# Approximate values from a learned model for possibly hypothetical materials

Q: What does ML-r²SCAN give for the iron manganese oxide Fe$_{2}$MnO$_{5}$ in I4$_{1}$/amd, tetragonal?
A: The bulk modulus is 185 GPa.

Task: estimate the ML-r²SCAN+rVV10 result for HgCdSe2 in R3m.
Answer: formation energy -0.47 eV per atom

Task: estimate the ML-r²SCAN+rVV10 result for Si$_{2}$P$_{15}$H$_{5}$ in P2$_{1}$/m, monoclinic (at 300 K).
Answer: isotopically pure lattice thermal conductivity 4.4 W/(m K)

Task: estimate the ML-r²SCAN result for chalcopyrite BeGeAs$_{2}$.
Answer: estimated band gap 0.90 eV

Task: estimate the ML-HSE06 result for the molybdenum indium fluoride MoInF$_{4}$ in P3m1, trigonal.
Answer: estimated band gap 2.99 eV

Task: estimate the ML-r²SCAN result for the amorphous ZrO$_{2}$–Ru$_{3}$W interface (remark: a learned potential made the glass).
Answer: unrelaxed work of separation 2.27 J/m²

Task: estimate the ML model of a dielectric-dependent hybrid + spin-orbit coupling result for LaIn0.5Y0.5O3/SrHfO3 on BaSn0.5Ti0.5O3(001) (remark: this method failed a lab check).
Answer: electron barrier from the first layer into the second -0.45 eV

Task: estimate the ML-r²SCAN result for intermetallic Sr$_{2}$NiPt$_{2}$ in Immm, orthorhombic.
Answer: formation energy -0.64 eV per atom